Approximate values from a learned model for possibly hypothetical materials.

tetragonal silver aluminium sulfide (AgAlS2) [P-4m2], (112) surface plane
functional: ML-r2SCAN+rVV10
surface energy: 0.6 J/m2

tetragonal Tl3AgP2S2 [P-4m2], silver–thallium anti-site defect pair, charge: 0
functional: ML-r2SCAN+rVV10
energy to exchange two nearby atoms: 0.2 eV

Ga5P3Se2S [Pmm2]
functional: ML-DFT (r2SCAN)
mean lattice thermal conductivity with one isotope of each element at 300 K by the Boltzmann equation in r2SCAN: 17 W/(m K)

orthorhombic Al5O9Y [Cmc2_1], neutral missing Y atom, Y-rich
functional: ML-DFT (r2SCAN)
formation energy: 15.2 eV